Machine-learning estimates, not calculations

Task: estimate the ML-predicted HSE06 result for Hf on Si's site next to interstitial Cr in α-quartz SiO2.
Answer: charge-conserving binding energy for Hf_Si(0) + Cr_i(-1) → Hf_Si–Cr_i(-1) 0.97 eV

Task: estimate the surrogate HSE result for a S-on-C substitution complexed with a vanadium interstitial in zinc-blende SiC.
Answer: Eb (> 0 is attractive) for S_C•• + vanadium_i× -> (S_C-vanadium_i)•• 0.12 eV

Q: What does ML-predicted HSE06 give for As on Ga's site next to Ti on Ga's site in wurtzite GaN (P63mc)?
A: The binding energy at E_F = mid-gap is -0.84 eV.

Q: What does ML-HSE06 give for a complex of beryllium on the hafnium site and silicon in place of one hafnium atom in monoclinic HfO2 (P21/c)?
A: The energy lowering upon pairing, Be_Hf(-2) + Si_Hf(-1) → Be_Hf–Si_Hf(-3) is 0.35 eV.

Q: What does surrogate HSE06 give for the first-neighbour pair formed by one Mg atom in place of a host Ga atom and W occupying one Ga site in β-Ga2O3 (C2/m) (remark: shallow levels aren't counted)?
A: The +2/+1 thermodynamic level (from VBM) is 2.19 eV.